At the ML-r²SCAN+rVV10 level, ordered Sr0.8Ca1.2InPd (space group #160) shows a shear modulus of 15.8 GPa. At the ML-r²SCAN and r²SCAN+rVV10 level, ordered K0.875Na0.125Al0.875Ga0.125H4 (space group #82) shows a static permittivity of 7.0. According to ML-r²SCAN+rVV10, La(001)/Nb2O5(110) (remark: this method failed a lab check) has a work of separation of 2.88 J/m². According to ML-r²SCAN, the Hf2Ga3/Si(111) interface, with Ga segregation has an interface energy of 0.77 J/m². According to ML-r²SCAN+rVV10, amorphous Nb45K44P11 oxide (remark: a learned potential made the glass) has a density of 3.50 g/cm³. At the ML-r²SCAN+rVV10 level, single-layer SnSe2 contacted by Sb(0001) shows a unrelaxed work of separation of 0.30 J/m². According to ML-r²SCAN, the (001) surface plane of Cu6ZnSn (space group #25) has a work function of 4.54 eV. According to ML-r²SCAN with HSE06 band edges, the Co2Si/Si(111) interface (remark: this method failed a lab check) has an electron barrier of 0.55 eV. At the ML-r²SCAN level, the interface between InNi and amorphous ZrO2, with 4.5 O/nm² at the interface (remark: a learned potential made the glass) shows a unrelaxed work of separation of 2.35 J/m². At the ML-r²SCAN+rVV10 level, amorphous silicon calcium oxide (Si0.86Ca0.14O1.86) (remark: a learned potential made the glass) shows a formation energy of -3.02 eV/atom. At the ML-r²SCAN on a learned potential's paths level, migration of the Ge interstitial in ordered Ba2GeTe2.25Se0.75 (space group #62) (ion charge: 2, path: the easiest) shows a migration barrier of 0.61 eV. At the ML-r²SCAN level, KCaNb2O6F (space group Imma) shows a predicted band gap of 3.02 eV.